crystal, space group, case, method, remark, (0/-) CTL above the VBM [eV]
CdAlAsSe, R3m, Li_Cd, ML-r²SCAN+rVV10 with HSE06 band edges, further charges may be stable, 0.38
zirconium(IV) fluoride (ZrF₄), P2₁/c, Nb_Zr, ML-r²SCAN with HSE06 band edges, further charges may be stable, 7.63
high-barium disilicate, -, Oᵢ, ML-r²SCAN with HSE06 band edges, further charges may be stable, 2.95
KCd4ScTe6, P-3m1, Cd vacancy, ML-r²SCAN with HSE06 band edges, further charges may be stable, 0.24
CuPN2, I-42d, Te on N's site, ML-r²SCAN with HSE06 band edges, further charges may be stable, 2.48
SrCuTeF, P4/nmm, Na_Sr, ML-r²SCAN with HSE06 band edges, further charges may be stable, 0.07
dysprosium zinc sulfide Dy₂ZnS₄, Pnma, Na_Zn, ML-r²SCAN with HSE06 band edges, further charges may be stable; 4f levels left out, 0.37
Sr₂BN₂F, Pnma, Si_N, ML-r²SCAN with HSE06 band edges, further charges may be stable, 1.94
manganese tetraphosphide (MnP₄), P1̄, N_P, ML-r²SCAN with HSE06 band edges, further charges may be stable, 1.19
SrGe₂P₂, P4₂mc, V_P, ML-HSE06, further charges may be stable, 0.65
barium calcium telluride BaCa₅Te₆, C2/m, Ho_Ca, ML-HSE06, further charges may be stable; 4f levels left out, 2.54
CdZnS2, Pmc21, Li on Zn's site, ML-r²SCAN with HSE06 band edges, further charges may be stable, 0.24
MgSiP2, I-42d, Si on P's site, ML-r²SCAN with HSE06 band edges, further charges may be stable, 1.21
Cu₂B₂SeS₃, C2, N_Se, ML-HSE06, further charges may be stable, 0.08
barium niobium oxide Ba₂Nb₂O₇, Cmc2₁, vanadium-for-Nb substitution, ML-r²SCAN with HSE06 band edges, further charges may be stable, 3.04
HgGa₄P₄Se, R3m, Mg_Ga, ML-r²SCAN with HSE06 band edges, further charges may be stable, 0.03
CuInGeS₄, I4̄, V_In, ML-r²SCAN with HSE06 band edges, further charges may be stable, 0.71
gallium sesquioxide (Ga₂O₃), C2/m, N_O, ML-r²SCAN, further charges may be stable, 2.90
strontium phosphide SrP₃, C2/m, N_P, ML-r²SCAN with HSE06 band edges, further charges may be stable, 1.06
CaBeB₂O₅, C2, N_O, ML-r²SCAN with HSE06 band edges, further charges may be stable, 2.66
Cs₄Al₄W₇SO₃₂, P1̄, V_W, ML-HSE06, further charges may be stable, 2.52
scandium gallium oxide Sc₄Ga₂O₉, P3̄c1, V_Sc, ML-HSE06, further charges may be stable, 1.49
molybdenum(IV) telluride (MoTe₂), P6̄m2, C_Te, ML-HSE06, further charges may be stable, 0.73
LaSiBO5, P31, S on O's site, ML-DD-RSH-CAM, further charges may be stable, 6.98
BaMg2P2, P-3m1, Fe on Mg's site, ML-HSE06, further charges may be stable, 1.71
boron monophosphide (BP), P6₃mc, C_P, ML-r²SCAN with HSE06 band edges, further charges may be stable, 0.07
Hf₂Pt₂GaBi intermetallic, I4̄2d, V_Bi, ML-r²SCAN with HSE06 band edges, further charges may be stable, 0.62
zinc titanium niobium fluoride Zn₈Ti₇NbF₄₈, R3̄, Li_Zn, ML-r²SCAN with HSE06 band edges, further charges may be stable, 0.95
Zn3InGaO6, R3m, Li on Zn's site, ML-r²SCAN with HSE06 band edges, further charges may be stable, 0.63
Cu₂CdSnTeSe₃, Cm, N_Te, ML-r²SCAN+rVV10 with HSE06 band edges, further charges may be stable, 0.01
TlGeSe₃, P1̄, N_Se, ML-HSE06, further charges may be stable, 0.52
C₇H₉BO₃, P2₁/c, Sb_H, ML-DD-RSH-CAM, further charges may be stable, 4.83